Properties predicted by machine learning for known or invented materials (not simulated directly).

[ML-r²SCAN] Cu3VTe3Se (R3m), (11-20) surface plane: surface energy per unit area = 0.56 J m⁻²
[ML-r²SCAN] W3In2F (P-4m2), (001) surface plane: surface energy per unit area = 0.22 J m⁻²
[ML-r²SCAN+D4] BaIn2Sn (P2_1/m), (001) surface plane: surface energy per unit area = 0.58 J m⁻²
[ML-r²SCAN] Ca2KAg9Au6 (P6/mmm), (21-30) surface plane: surface energy per unit area = 0.85 J m⁻²
[ML-r²SCAN] Ti2GeSi (Amm2), (100) surface: surface energy per unit area = 1.67 J m⁻²
[ML-r²SCAN] MnAl14Ge (R-3m), (10-10) surface: surface energy per unit area = 0.96 J m⁻²
[ML-r²SCAN+rVV10] La2CuMnO6 (P-1), (111) surface plane: surface energy per unit area = 1.29 J m⁻²
[ML-r²SCAN] CuFe6Zr (Pbcn), (100) surface plane: surface energy per unit area = 2.21 J m⁻²
[ML-r²SCAN] TiNbNi2 (Cmmm), (151) surface: surface energy per unit area = 2.26 J m⁻²
[ML-r²SCAN+rVV10] CaIn2As6Se13 (C2/c), (31-1) surface plane: surface energy per unit area = 0.34 J m⁻²
[ML-r²SCAN] Y2CrAuC (P4/mmm), (103) surface plane: surface energy per unit area = 1.53 J m⁻²
[ML-r²SCAN] Y2TlCu5S6 (Cmcm), (130) surface plane: surface energy per unit area = 0.47 J m⁻²